Throughout this document, values are a machine-learned model's estimates of what the named functional would produce, not calculations or measurements. Some random noise has been added.

Here the neutral binding energy (referenced to the two isolated neutral defects, positive if pairing is favoured) for SiGe containing a single Au atom replacing Ge and an interstitial O atom as nearest neighbours is given by estimated HSE06 as 0.30 eV.
As for the Ni(111)/Hf-ended orthorhombic perovskite-type SrHfO3(010) stack with 0.65 ML of C between the layers (remark: not checked against measurements), the interfacial work of separation with estimated r2SCAN comes out at about 0.46 J/m².
For the pair stabilization energy (energy saved by combining two neutral defects into a neutral complex) of Au at an interstitial site directly beside a vacancy left by a missing S atom in WS2 (P63/mmc), estimated HSE06 yields 2.6 eV.
Within the estimated r2SCAN approximation, the minimum segregation energy (interface minus semiconductor interior, at the most favourable site) for the Ag_i defect placed at the Hf5Si3-on-SiGe(110) interface (remark: an idealized interface) takes the value -1.3 eV.
With estimated r2SCAN, the work of separation after relaxation for the Ta(110)-on-MoN(10-10) (δ-MoN structure) interface carrying Mg at a coverage of 0.56 ML (remark: not checked against measurements) is 1.9 J/m².
